Estimates, from a fitted model

ML-estimated modulus of elasticity [gigapascals]:
Rb2ZnGe3S8: 33.4
Hf0.3Nb0.7B2: 547
Ba2YZn3O7: 132
KN8: 25.0
Dy2Zr2O7 pyrochlore: 231
B0.4Ge1.6Ru: 207
Ta2SnSi: 209
BaEr2Si2: 88
Ti0.6305Hf0.0195Ta0.11V0.24C: 465
Gd5Mg5Al12Pd4Si6: 130
TmK3Te2O7: 52
W5GeB2: 394
Ta0.8V0.2C: 505
TaVCr2O8: 211
Ti0.54Ta0.22V0.192Zr0.048C: 473
Tm1.85Eu0.15O3: 180